The numbers that follow are not calculations or measurements: all are machine-learned estimates of what the specified method would give. Some random noise has been added.

Note on H on the Si sublattice adjacent to Mn occupying one Si site in SiGe: binding energy (energy released when two neutral defects form a neutral pair) with surrogate HSE06 is 0.7 eV.
Our surrogate r2SCAN estimate of the relaxed interfacial work of separation for Sn(100) in contact with α-MoB-type MoB(110) across an interface containing O impurities at 1.1e15 cm⁻² (remark: not checked against measurements) is 0.5 J/m².
For Cd on the Ga sublattice adjacent to one Bi atom in place of a host As atom in In0.5Ga0.5As, with In and Ga in alternate (001) planes (the real alloy is mostly random), the neutral-pair binding energy (positive when the pair is more stable than its separate neutral parts) expected from surrogate HSE06 is 0.2 eV.
Result for X1 oxyorthosilicate-type La2SiO5(100) covered first with 0.10 ML of Ti and then with Co(0001) (remark: this method failed a lab check: a work of adhesion's change between two substrates), surrogate r2SCAN+rVV10 level, work of separation after relaxation: 1.78 J/m².
In the surrogate HSE06 description of a single Sn atom replacing Ge and Fe substituting for Ge side by side in Ge (Fd-3m), the defect-pair binding energy (all species neutral, positive for attraction) is about 0.4 eV.
When the P_Se substitutional defect as a nearest neighbour of a single Te atom replacing Se in WSe2 (P63/mmc) is treated with surrogate HSE06, the neutral complex binding energy is 0.5 eV.
For an interface between LaNi3 (relaxed from COD 1539220) and Si(111) containing Mg at a site normally held by Si (remark: an idealized interface), the segregation energy (dopant energy at the best interface site minus that inside the semiconductor) expected from surrogate r2SCAN is -3.19 eV.
For an overlayer of Co(0001) on rock salt-type TiN(110) with O at 0.42 monolayer coverage at the buried interface (remark: not checked against measurements), the film-substrate work of separation (including relaxation, with the impurity remaining on the surface where it is more stable) expected from surrogate r2SCAN is 0.59 J/m2.
Surrogate HSE06 puts the defect-defect binding energy for the centre in hafnon, HfSiO4 resulting from the capture of an extra Ni atom between lattice sites by a vacancy on the Si sublattice (remark: all defects neutral) at 9.3 eV.
Note that the surrogate r2SCAN+rVV10 work of separation for a layer of Y(0001) on a substrate of rock salt-type HfC(001) with Si impurities at 5.6e14 cm⁻² sandwiched between them (remark: this method has passed no lab check, and failed one on pairs that react) is 2.1 J/m².
With surrogate r2SCAN, the relaxed work of separation for the Ir(001)/bixbyite-type Y2O3(110) junction incorporating a sheet density of 5.1e14 S atoms per cm² (remark: not checked against measurements) is about 0.5 J/m2.
